# Estimates from a network trained on simulations for possibly hypothetical materials

When a Si2BiTe8As3(013) slab in P2/m is calculated with ML-r2SCAN+rVV10, the ionization potential is 4.9 eV.
When a tetragonal LuVO4(110)/rock-salt MgO(100) junction is calculated with ML-r2SCAN+rVV10 with HSE06 band edges, the valence offset (film less substrate) is -1.6 eV.
We ran ML-r²SCAN on a Sm3Ga2(211) slab in I4/mcm and found that its surface energy is 1.1 J/m².
We ran ML-r2SCAN and r2SCAN+rVV10 on Zn2SeTe in I-42d and found that its static dielectric constant is 10.
When the In0.9375Ga0.0625As0.6875P0.3125/Ga0.875Al0.125As heterojunction (substrate: InP(001)) is calculated with ML-HSE06 + SOC (remark: this method failed a lab check), the hole barrier from the first layer into the second is -0.1 eV.
We ran ML-r2SCAN+rVV10 with HSE06 band edges on a chalcopyrite AgAlTe2(110)/hexagonal SrP(10-10) junction and found that its valence offset (film less substrate) is -0.6 eV.
We ran ML-r2SCAN+rVV10 with HSE06 band edges on P-6m2 MoP(10-11) on I41/a SrZnF4(001) (remark: this method failed a lab check) and found that its electron barrier is 1.8 eV.
When thulium(III) sulfide in P21/m is calculated with ML-r2SCAN+rVV10, the mean lattice thermal conductivity with one isotope of each element at 300 K by the Boltzmann equation in r2SCAN is 4 W/(m K).
When Se-site C (C_{Se}) in RuSSe in P21/c (in the growth limit that most favours this defect) is calculated with ML-r2SCAN with HSE06 band edges (remark: further charges may be stable), the formation energy with Fermi level in mid gap is 3.8 eV.
We ran ML-HSE on CsBePO4·6H2O in F-43m and found that its electronic permittivity is 2.2.
When Fe(110) in contact with polar orthorhombic hafnia-type ZrO2(110) is calculated with ML-r2SCAN+rVV10 with HSE06 band edges, the electron barrier is 1.8 eV.
We ran ML-BEEF-vdW, on RPBE's structures on a Sr2AuSn(110) slab in P4/mmm and found that its adsorption energy of H by BEEF-vdW is -0.2 eV.